1. ZrRhCu in Imm2: ML-r2SCAN meta-GGA ωp 4.14 eV
2. Ni2Cu5Si in Pbam: ML-r2SCAN meta-GGA ωp 5.00 eV